Surrogate-model predictions

ML-estimated HSE06 hybrid DFT gives F on O's site next to interstitial Cl in wurtzite ZnO [P63mc] a binding energy (> 0 is attractive) for (F_O-Cl_i)[2+] from F_O[+] + Cl_i[+] of -0.47 eV.

ML-predicted HSE06 hybrid DFT gives the Zn_Hf–Sb_Hf complex in monoclinic ordered Hf0.5Zr0.5O2 [Pc, monoclinic] (atomically ordered alloy) a binding energy (> 0 is attractive) for (Sb_Hf-Zn_Hf)[0] from Sb_Hf[+] + Zn_Hf[-] of 0.4 eV.

ML-HSE06 hybrid DFT gives the Sr_Hf–Lu_Hf complex in orthorhombic HfO2 [Pca2_1, orthorhombic] (remark: shallow levels aren't counted) a (-/3-) CTL above the VBM of 1.45 eV.

ML-estimated HSE06 hybrid DFT predicts that the Ca_Be–B_Be complex in wurtzite BeO has a binding energy (> 0 is attractive) for (B_Be-Ca_Be)[+] from B_Be[+] + Ca_Be[0] of 0.4 eV.

ML-predicted HSE06 hybrid DFT gives migration of the Mn_In–V_In pair in cubic InP [F-43m, cubic] (zinc-blende, +1 charge state) a migration barrier of 2.12 eV.

estimated HSE06 hybrid DFT gives the Ti_Si–Cu_C complex in 4H-SiC (remark: shallow levels aren't counted) a (-/2-) CTL below the CBM of 0.99 eV.

estimated HSE06 hybrid DFT predicts that the O_i–Ga_Ge complex in Ge-I has a binding energy (> 0 is attractive) for neutral pair from neutral constituents of 0.12 eV.

ML-estimated r2SCAN meta-GGA gives migration of the F_Ta–V_Ta pair in hexagonal TaN [P-6m2, hexagonal] (WC-type) a migration barrier of 3.92 eV.

ML-HSE06 hybrid DFT gives the Be_i–Ba_Zr complex in monoclinic ZrO2 a binding energy (> 0 is attractive) for neutral pair from neutral constituents of 6.58 eV.

ML-estimated HSE06 hybrid DFT gives the O_i–Cu_i complex in alpha-Al2O3 (remark: shallow levels aren't counted) a (0/-) CTL above the VBM of 4 eV.

ML-HSE06 hybrid DFT gives interstitial F next to interstitial Na in diamond cubic Si [Fd-3m] a binding energy (> 0 is attractive) for p-type limit, EF = Ev of -0.15 eV.

estimated HSE06 hybrid DFT gives the O_i–Ga_W complex in tungstenite (WS2) [P6_3/mmc, hexagonal] (remark: shallow levels aren't counted) a (-/2-) CTL below the CBM of 0.81 eV.

estimated HSE06 hybrid DFT gives the Be_i–Lu_Ga complex in zinc-blende GaAs (remark: shallow levels aren't counted) a (2+/0) CTL above the VBM of 1.01 eV.

surrogate HSE06 hybrid DFT gives B on Al's site next to Cd on Al's site in wurtzite AlN [P63mc] (remark: shallow levels aren't counted) a (0/-) CTL above the VBM of 1.28 eV.

estimated HSE06 hybrid DFT gives the Zr_La–Ca_La complex in hexagonal La2O3 [P-3m1, trigonal] (remark: shallow levels aren't counted) a (0/2-) CTL above the VBM of 4.87 eV.

ML-HSE06 hybrid DFT predicts that the F_i–K_Ga complex in beta-Ga2O3 has a binding energy (> 0 is attractive) for (K_Ga-F_i)[0] from K_Ga[0] + F_i[0] of 1.44 eV.

ML-HSE06 hybrid DFT gives the C_i–C_i complex in cuprite Cu2O a binding energy (> 0 is attractive) for EF = Ev + Eg/2 of 3.27 eV.

estimated HSE06 hybrid DFT predicts that Sn on Ca's site next to interstitial Be in CaF2 [Fm-3m] (remark: shallow levels aren't counted) has a (0/-) CTL above the VBM of 8.23 eV.

ML-HSE06 hybrid DFT gives F diffusing interstitially in cubic ZnS [F-43m, cubic] (zinc-blende, +1 charge state) a migration barrier of 1.69 eV.

ML-estimated HSE06 hybrid DFT gives the Y_Ga–C_Ga complex in hexagonal GaN (remark: shallow levels aren't counted) a (+/0) CTL above the VBM of 3.04 eV.

estimated r2SCAN meta-GGA gives Se diffusing interstitially in tetragonal HfSiO4 [I4_1/amd, tetragonal] (zircon-type, neutral) a migration barrier of 0.41 eV.

surrogate HSE06 hybrid DFT gives the Ti_In–Mo_In complex in bixbyite In2O3 [Ia-3, cubic] (remark: shallow levels aren't counted) a (3+/2+) CTL above the VBM of 2.07 eV.

surrogate HSE06 hybrid DFT predicts that Na on Ga's site next to P on O's site in InGaZnO4 [P2/m] (an ordered alloy) has a binding energy (> 0 is attractive) for neutral pair from neutral constituents of 3.64 eV.

estimated HSE06 hybrid DFT gives Cd on Mg's site next to interstitial C in MgO [Fm-3m] a binding energy (> 0 is attractive) for (Cd_Mg-C_i)[-] from Cd_Mg[0] + C_i[-] of 0.46 eV.